Estimates for ideal, clean interfaces

Task: estimate the surrogate r2SCAN+rVV10 result for I4/m Zr5Te4(110) on Pnma Ni2Ge(001).
Answer: work of separation per unit area 2.2 J m⁻²

Q: What does surrogate r2SCAN+rVV10 give for a CuTe(001)/ScRh<sub>3</sub>(100) junction?
A: The work of separation per unit area is 2.2 J m⁻².

Task: estimate the surrogate r2SCAN+rVV10 result for P63/mmc Ru(0001) on P-6m2 MoP(0001).
Answer: work of separation per unit area 5.6 J m⁻²

Q: What does surrogate r2SCAN+rVV10 give for an Al(100)/CaMoO<sub>4</sub>(001) junction (remark: this method failed a lab check: work of separation)?
A: The work of separation per unit area is 0.8 J m⁻².

Task: estimate the surrogate r2SCAN+rVV10 result for a Ni<sub>2</sub>Ge(101)/MgPdF<sub>6</sub>(01-12) junction (remark: this method failed a lab check: work of separation).
Answer: work of separation per unit area 2.1 J m⁻²

Q: What does surrogate r2SCAN+rVV10 give for a Cu(111)/NbRu(101) junction?
A: The work of separation per unit area is 3.8 J m⁻².

Q: What does surrogate r2SCAN+rVV10 give for a HfSiS(001)/α-W(100) junction?
A: The work of separation per unit area is 2.5 J m⁻².

Q: What does surrogate r2SCAN+rVV10 give for the NaCl(110) (rock salt structure)/Re(0001) interface (remark: this method failed a lab check: a work of adhesion's change between two substrates)?
A: The interface separation energy is 0.5 J m⁻².

Q: What does surrogate r2SCAN+rVV10 give for a Pt<sub>2</sub>Ge(10-11)/NbAs<sub>2</sub>(20-1) junction?
A: The work of separation per unit area is 2.3 J m⁻².

Task: estimate the surrogate r2SCAN+rVV10 result for the Y<sub>2</sub>Si<sub>2</sub>O<sub>7</sub>(111) (thortveitite structure)/Ca(001) interface (remark: this method failed a lab check: a work of adhesion's change between two substrates).
Answer: interface separation energy 1.2 J m⁻²

Task: estimate the surrogate r2SCAN+rVV10 result for a ScRh<sub>3</sub>(111)/CoF<sub>2</sub>(110) junction (remark: this method failed a lab check: work of separation).
Answer: work of separation per unit area 1.3 J m⁻²

Q: What does surrogate r2SCAN+rVV10 give for a Mg(0001)/RhSi(111) junction?
A: The work of separation per unit area is 2.8 J m⁻².

Task: estimate the surrogate r2SCAN+rVV10 result for a LaRhO<sub>3</sub>(001)/BP(110) junction.
Answer: work of separation per unit area 3.1 J m⁻²

Q: What does surrogate r2SCAN+rVV10 give for a Mo<sub>3</sub>Ga(110)/TaIr<sub>3</sub>(100) junction?
A: The work of separation per unit area is 5.6 J m⁻².

Task: estimate the surrogate r2SCAN+rVV10 result for P6222 NbGe2(0001) on P63/mmc TaS2(0001).
Answer: work of separation per unit area 1.3 J m⁻²

Task: estimate the surrogate r2SCAN+rVV10 result for an ε-GaSe(0001)/Er<sub>2</sub>O<sub>2</sub>Se(01-11) junction.
Answer: work of separation per unit area 0.3 J m⁻²

Q: What does surrogate r2SCAN+rVV10 give for the LaPO<sub>4</sub>(001) (monazite structure)/Bi(0001) interface (remark: this method failed a lab check: a work of adhesion's change between two substrates)?
A: The interface separation energy is 0.3 J m⁻².

Q: What does surrogate r2SCAN+rVV10 give for an YPd<sub>3</sub>(111)/Ba<sub>3</sub>V<sub>2</sub>O<sub>8</sub>(0001) junction (remark: this method failed a lab check: work of separation)?
A: The work of separation per unit area is 1.2 J m⁻².

Q: What does surrogate r2SCAN+rVV10 give for R-3m PtCoO2(01-12) on C2/m TiO(201)?
A: The work of separation per unit area is 3 J m⁻².

Task: estimate the surrogate r2SCAN+rVV10 result for I4/mmm Y2BiO2(101) on P42/nmc Nb4O5(100).
Answer: work of separation per unit area 2.5 J m⁻²

Q: What does surrogate r2SCAN+rVV10 give for the Mo<sub>2</sub>C(101) (ζ-Fe2N structure)/Ce(001) interface (remark: this method has passed no lab check, and failed one on pairs that react)?
A: The interface separation energy is 4 J m⁻².

Q: What does surrogate r2SCAN+rVV10 give for a Hf<sub>5</sub>Ge<sub>3</sub>(0001)/Nb(111) junction?
A: The work of separation per unit area is 4.5 J m⁻².

Q: What does surrogate r2SCAN+rVV10 give for a Sc<sub>5</sub>Ge<sub>3</sub>(10-10)/Cr<sub>5</sub>B<sub>3</sub>(101) junction?
A: The work of separation per unit area is 4 J m⁻².

Task: estimate the surrogate r2SCAN+rVV10 result for P4/nmm TaMoN(001) on I41/amd ScVO4(110) (remark: this method failed a lab check: work of separation).
Answer: work of separation per unit area 1.5 J m⁻²